In place of calculations or measurements, all entries below give a machine-learned model's estimate of what the named method would yield. Some random noise has been added.

Within ML-predicted r2SCAN, the best-site segregation energy (interface minus semiconductor interior) for Te at a site normally held by Ge at the interface of Na on Ge(111) (remark: an idealized interface) comes to -3.8 eV.
We report the ML-predicted r2SCAN interface segregation energy (lowest-energy interface site minus semiconductor bulk site) for Sn substituting for Si at the Si(001) face beneath a layer of Ti3Sb (remark: an idealized interface) as -0.4 eV.
Turning to interstitial W located at the Si(001)/amorphous HfO2 boundary (remark: an idealized interface; a learned potential made the glass), the ML-predicted r2SCAN solute segregation energy (energy with the dopant at its preferred interface site less that with it in the semiconductor) amounts to 0.3 eV.
The ML-predicted r2SCAN data give the best-site segregation energy (interface minus semiconductor interior) for a substitutional Sb atom at the plane of contact between RhSi and Si(110) (remark: an idealized interface) as -0.9 eV.
The ML-predicted r2SCAN functional places the energy of segregation (dopant at the optimal interface site minus dopant in the semiconductor) for an interstitial N atom at the interface between YAs and Si(001) (remark: an idealized interface) at about -2.50 eV.
For a system consisting of interstitial W where Ta meets Ge(110) (remark: an idealized interface), the ML-predicted r2SCAN segregation energy (minimum dopant energy over interface sites minus its energy within the semiconductor) is -3.5 eV.
In this work, the segregation energy (dopant energy at the best interface site minus that inside the semiconductor) for the Mo interstitial at the interface of Ru on SiGe(110) (remark: an idealized interface) at the ML-predicted r2SCAN level is about -2.6 eV.
